Learned estimates of DFT results for materials that may not exist

As$_{3}$KO$_{18}$Rb$_{3}$U$_{2}$V [P$\bar{1}$, No. 2], europium incorporated on the potassium sublattice ($\mathrm{Eu_{K}}$) by ML-r2SCAN with HSE06 band edges (remark: further charges may be stable) → E(+1/0) - E$_{VBM}$ 3.5 eV
Ag$_{2}$CdGeSe$_{2}$Te$_{2}$ [C2, No. 5], indium incorporated on the cadmium sublattice ($\mathrm{In_{Cd}}$) by ML-r2SCAN+rVV10 with HSE06 band edges (remark: further charges may be stable) → E(+1/0) - E$_{VBM}$ 0.8 eV
O$_{4}$SeSr$_{2}$Y$_{2}$ [P$\bar{3}$m1, No. 164], selenium vacancy ($\mathrm{V_{Se}}$) by ML-r2SCAN with HSE06 band edges (remark: further charges may be stable) → E(+1/0) - E$_{VBM}$ 2.6 eV
HgMg$_{3}$S$_{4}$ [P$\bar{4}$3m, No. 215], nickel incorporated on the magnesium sublattice ($\mathrm{Ni_{Mg}}$) by ML-DD-RSH-CAM (remark: further charges may be stable) → E(+1/0) - E$_{VBM}$ 1.2 eV
double perovskite O$_{6}$SbSr$_{2}$Y, nitrogen incorporated on the oxygen sublattice ($\mathrm{N_{O}}$) by ML-HSE (remark: further charges may be stable) → E(+1/0) - E$_{VBM}$ 1.5 eV
Pt$_{2}$S$_{6}$Sn [C2/m, No. 12], sulfur vacancy ($\mathrm{V_{S}}$) by ML-r2SCAN+rVV10 with HSE06 band edges (remark: further charges may be stable) → E(+1/0) - E$_{VBM}$ 0.9 eV
Be$_{2}$MgSe$_{3}$ [Imm2, No. 44], astatine incorporated on the selenium sublattice ($\mathrm{At_{Se}}$) by ML-HSE (remark: further charges may be stable) → E(+1/0) - E$_{VBM}$ 3.3 eV
chalcopyrite As$_{2}$GeMg, antimony incorporated on the germanium sublattice ($\mathrm{Sb_{Ge}}$) by ML-DD-RSH-CAM (remark: further charges may be stable) → E(+1/0) - E$_{VBM}$ 1.6 eV
I$_{4}$Li$_{2}$Zn [Fd$\bar{3}$m, No. 227], selenium incorporated on the iodine sublattice ($\mathrm{Se_{I}}$) by ML-DD-RSH-CAM (remark: further charges may be stable) → E(+1/0) - E$_{VBM}$ 1.4 eV
Mg$_{2}$N$_{3}$Ta [C2/m, No. 12], gadolinium incorporated on the magnesium sublattice ($\mathrm{Gd_{Mg}}$) by ML-r2SCAN with HSE06 band edges (remark: further charges may be stable; 4f levels left out) → E(+1/0) - E$_{VBM}$ 2.1 eV
Cd4Te3Se [P-43m], In on Cd's site by ML-r2SCAN+rVV10 with HSE06 band edges (remark: further charges may be stable) → E(+1/0) - E$_{VBM}$ 1.4 eV
Ba$_{2}$Se$_{4}$Si [P2$_{1}$/m, No. 11], bromine incorporated on the selenium sublattice ($\mathrm{Br_{Se}}$) by ML-r2SCAN+rVV10 with HSE06 band edges (remark: further charges may be stable) → E(+1/0) - E$_{VBM}$ 2.1 eV
YNbO4 [I41/a], Ta on Nb's site by ML-DD-RSH-CAM (remark: further charges may be stable) → E(+1/0) - E$_{VBM}$ 1.6 eV
BeCd$_{4}$S$_{5}$ [I$\bar{4}$, No. 82], praseodymium incorporated on the cadmium sublattice ($\mathrm{Pr_{Cd}}$) by ML-r2SCAN with HSE06 band edges (remark: further charges may be stable; 4f levels left out) → E(+1/0) - E$_{VBM}$ 2.6 eV
ZnGeAs2 [I-42d], interstitial H by ML-HSE (remark: further charges may be stable) → E(+1/0) - E$_{VBM}$ 0.9 eV
Mg3Al9GaGe3O24 [R3m], F on O's site by ML-HSE (remark: further charges may be stable) → E(+1/0) - E$_{VBM}$ 5.2 eV
PtS$_{2}$ [P$\bar{3}$m1, No. 164], chlorine incorporated on the sulfur sublattice ($\mathrm{Cl_{S}}$) by ML-DD-RSH-CAM (remark: further charges may be stable) → E(+1/0) - E$_{VBM}$ 0.7 eV
LiSbF6 [R-3], S on F's site by ML-r2SCAN with HSE06 band edges (remark: further charges may be stable) → E(+1/0) - E$_{VBM}$ 3.7 eV
Cs5SiBiAs2 [Pnma], Zr on Bi's site by ML-r2SCAN with HSE06 band edges (remark: further charges may be stable) → E(+1/0) - E$_{VBM}$ 0.5 eV
CuS$_{4}$SbZn$_{2}$ [I$\bar{4}$2m, No. 121], antisite antimony on the zinc sublattice ($\mathrm{Sb_{Zn}}$) by ML-r2SCAN with HSE06 band edges (remark: further charges may be stable) → E(+1/0) - E$_{VBM}$ 0.9 eV
Nb$_{2}$Se$_{9}$ [P$\bar{1}$, No. 2], iodine incorporated on the selenium sublattice ($\mathrm{I_{Se}}$) by ML-r2SCAN+rVV10 with HSE06 band edges (remark: further charges may be stable) → E(+1/0) - E$_{VBM}$ 0.3 eV
BeCaP$_{2}$Sr [Cmc2$_{1}$, No. 36], aluminum incorporated on the beryllium sublattice ($\mathrm{Al_{Be}}$) by ML-r2SCAN with HSE06 band edges (remark: further charges may be stable) → E(+1/0) - E$_{VBM}$ 1.1 eV
AgFr$_{2}$Se$_{4}$V [Fddd, No. 70], hydrogen interstitial ($\mathrm{H_{i}}$) by ML-HSE (remark: further charges may be stable) → E(+1/0) - E$_{VBM}$ 0.7 eV
AlCdSSb [R3m, No. 160], titanium incorporated on the aluminum sublattice ($\mathrm{Ti_{Al}}$) by ML-r2SCAN+rVV10 with HSE06 band edges (remark: further charges may be stable) → E(+1/0) - E$_{VBM}$ 0.5 eV